Surrogate-model predictions for possibly hypothetical materials

AgB2Cd2NaS6 in No. 1 by ML-r2SCAN+rVV10 => CBM effective mass 0.4 m_0
CsKMgCl4 in P21/m, (100) surface by ML-r2SCAN+rVV10 => surface energy σ 0.2 J m⁻²
C20H20N6O8Zn in P-1, neutral C vacancy, C-rich by ML-r2SCAN+rVV10 => defect formation enthalpy ΔH_f 0.3 eV
Ni2SiZn5 in No. 140 by ML-r²SCAN => ħω_p 5.2 eV